Machine-learning estimates (not calculations):

Calculations on KLiBa₂Ge₄Te (P4̄2m) (temperature: 300) with ML-r2SCAN+rVV10 yield an average lattice thermal conductivity κL at room temperature without isotope scattering (Boltzmann transport equation, r2SCAN) of 0.72 W m⁻¹ K⁻¹.
With ML-r2SCAN+rVV10, without spin-orbit coupling, over all directions, we obtain for Nb₂O₅ (niobium pentoxide) (Pnma) a me* of 1.06 m0.
Calculations on CuZn₂AlS₄ (Pmn2₁) with ML-DFT (r2SCAN) (remark: without LO-TO splitting) yield a top zone-centre optical mode of 439 cm⁻¹.
With ML-DFT (r2SCAN), we obtain for amorphous SiO₂/HfO₂ with a mixed-oxide dipole layer (50% Ag, 50% Y) (remark: a learned potential made the glass; this method failed a lab check; the HfO2 is largely crystalline) a change in threshold voltage of -0.855 V.
With ML-DFT (r2SCAN), we obtain for KPbAs (Pnma) (at 300 K) an isotopically pure lattice thermal conductivity of 0.71 W m⁻¹ K⁻¹.
Calculations on P on As's site in As7Si9 (Pm) with ML-hybrid DFT (HSE06) (remark: further charges may be stable) yield an E(-/0) - E_VBM of 1.45 eV.
Calculations on GdSnTaO₆ (P2₁/c) with ML-hybrid DFT (HSE06) yield an estimated energy gap of 5.15 eV.
With ML-PBEsol+U, we obtain for BaCr₂(SeO₃)₄ (P1̄) (remark: without LO-TO splitting) a top zone-centre optical mode of 864 cm⁻¹.
Calculations on amorphous As51Ga14S29Se6 with an ML model of a learned potential yield a mass density ρm of 3.99 g/cc.
Calculations on an In(101)/orthorhombic perovskite-structured LaInO₃(001) stack with ML-r2SCAN+rVV10 (remark: this method failed a lab check) yield a W_sep of 0.97 J/m^2.
Calculations on interstitial fluorine (Fᵢ) in α-gallium fluoride with ML-r2SCAN with HSE06 band edges (remark: further charges may be stable) yield an E(-/0) - E_VBM of 3.63 eV.
With ML-r2SCAN+U, we obtain for FeTa2O5N (Cmmm) an effective mass (holes) of 2.15 m0.